These calculated values have been blurred a little, so none is exact.

Applied to diffusion of Al-site Be via Al vacancies in AlN (aluminum nitride) (q=-4) (remark: The guest and the vacancy have formal charges of one sign, so they may repel, and be kept together only by the definition), approximate HSE06 hybrid DFT gives the migration barrier within the (0 0 1) plane as 2.13 eV.
We consider N hopping between interstitial positions in ZrSiO4 (zirconium silicate) (I41/amd, zircon-type, q=-3), for which the approximate HSE06 hybrid DFT migration barrier in all three dimensions is about 1.64 eV.
For Zn hopping between interstitial positions in Sc2O3 (scandium oxide) (Ia-3, bixbyite, q=+2), approximate r2SCAN meta-GGA gives the migration barrier in all three dimensions as about 0.3 eV.
According to approximate HSE06 hybrid DFT, the migration barrier in all three dimensions for diffusion of Ge-site In via Ge vacancies in Ge (germanium) (q=-1) (remark: At the lowest form or the saddle a carrier is only weakly bound, and spreads over much of the supercell) equals about 1.39 eV.
The approximate r2SCAN meta-GGA prediction for the ΔE_m ([1 0 0] direction) of C migration by the interstitial mechanism in ZrSiO4 (I41/amd, zircon-type, charge -2) is 1.70 eV.
The approximate r2SCAN meta-GGA number for the migration barrier in all three dimensions of Ti migration by the interstitial mechanism in MgO (Fm-3m, rock-salt, charge +2, unpaired electrons: 2) (remark: In r2SCAN a form with the displaced host atom further from the guest, or the host further rearranged, lies up to 0.2 eV below the lowest compact form) is about 0.85 eV.
In the case of K hopping between interstitial positions in MgO (magnesium oxide) (q=+1) (remark: The lowest form's or the saddle's largest moves, in the smaller cell and then in HSE06, add up to over 0.8 Å, so HSE06's value is less sure), the migration barrier in all three dimensions from approximate HSE06 hybrid DFT is about 0.6 eV.
In this work, the migration barrier in all three dimensions for H hopping between interstitial positions in CaF2 (calcium fluoride) (Fm-3m, fluorite-type, q=+1) at the approximate HSE06 hybrid DFT level is 0.23 eV.
The short answer is that the approximate r2SCAN meta-GGA migration barrier in all three dimensions for Si migration by the vacancy mechanism in GaP (F-43m, zinc-blende, on Ga's site, paired with a vacancy of Ga, charge -2) is 2.54 eV.
Note that the approximate r2SCAN meta-GGA migration barrier in all three dimensions for W hopping between interstitial positions in InP (indium phosphide) (q=+1, unpaired electrons: 1) (remark: The search reached its limit of time before it had tried every likely hop, so a lower path is likelier than usual; If the spin changes on the way, to 3 unpaired electrons, the barrier in r2SCAN could be as low as 0.95 eV; If the spin changes on the way, to 3 unpaired electrons, the barrier in HSE06 could be as low as 0.78 eV) is about 1.11 eV.
Note on Pt migration by the interstitial mechanism in MgO (Fm-3m, rock-salt, charge 0): migration barrier in all three dimensions with approximate r2SCAN meta-GGA is about 1.1 eV.
In approximate HSE06 hybrid DFT, the migration barrier in all three dimensions associated with Mg migration by the interstitial mechanism in ZnSe (F-43m, zinc-blende, charge +2) is 0.92 eV.
For reference, the approximate r2SCAN meta-GGA ΔE_m ([0 1 0] direction) for Ni hopping between interstitial positions in Ga2O3 (gallium oxide) (C2/m, β-phase, q=+1, unpaired electrons: 1) is about 0.63 eV.
For Co migration by the interstitial mechanism in InP (F-43m, zinc-blende, charge +1, unpaired electrons: 2) (remark: The search reached its limit of time before it had tried every likely hop, so a lower path is likelier than usual), we find the approximate HSE06 hybrid DFT migration barrier in all three dimensions to be about 0.4 eV.
The approximate HSE06 hybrid DFT prediction for the ΔE_m ([1 0 0] direction) of Co migration by the interstitial mechanism in HfZrO4 (Pc, ordered ferroelectric, charge +3) (remark: At the highest saddle the closed shell isn't the lowest electronic state; If the spin changes on the way, to 2 unpaired electrons, the barrier in r2SCAN in the smaller cell could be as low as 3.18 eV; If the spin changes on the way, to 4 unpaired electrons, the barrier in r2SCAN could be as low as 2.86 eV; If the spin changes on the way, to 4 unpaired electrons, the barrier in HSE06 could be as low as 2.88 eV) is 4.2 eV.
